# Estimates from a network trained on simulations for known or invented materials (not first-principles results)

HScSe (space group I41md) | ML-DFT (r2SCAN) | net magnetic moment μ 0.000 Bohr magnetons per atom
N8PTi7 (space group Fm-3m) | ML-DFT (r2SCAN) | net magnetic moment μ 0.000 Bohr magnetons per atom